ML-r²SCAN+rVV10 with HSE06 band edges gives C2/c Cu6Sn5(110) on F-43m CuBr(111)A (remark: this method failed a lab check) an electron barrier of 1.3 eV.

ML-r²SCAN+rVV10 with HSE06 band edges gives Im-3m Mo(110) on Pmc21 AlGaN2(010) [wurtzite (10-10)] (remark: this method failed a lab check) an electron barrier of 1.9 eV.

ML-r²SCAN+rVV10 with HSE06 band edges predicts that Pm-3m VRh3(100) on P2/c YTaO4(010) (remark: this method failed a lab check) has an electron barrier of 1.3 eV.

ML-r²SCAN+rVV10 with HSE06 band edges predicts that the CoGa3 (111) [P4_2/mnm]/BaHfN2 (001) [P4/nmm] contact (remark: this method failed a lab check) has an electron barrier of 0.9 eV.

ML-r²SCAN+rVV10 with HSE06 band edges gives the Pd2Si (10-10) [P-62m]/ZnSiN2 (010) [Pna2_1] contact (remark: this method failed a lab check) an electron barrier of 2.5 eV.

ML-r²SCAN+rVV10 with HSE06 band edges gives the Ti3SiC2 (0001) [P6_3/mmc]/ZnO (11-20) [P6_3mc] contact (remark: this method failed a lab check) an electron barrier of -0.2 eV.

ML-r²SCAN+rVV10 with HSE06 band edges gives the LiTl (100) [Pm-3m]/MoTe2 (0001) [P6_3/mmc] contact (remark: this method failed a lab check) an electron barrier of 0.3 eV.

ML-r²SCAN+rVV10 with HSE06 band edges gives the NbN (10-10) [P-6m2]/Cu3TaS4 (100) [P-43m] contact (remark: this method failed a lab check) an electron barrier of 2.2 eV.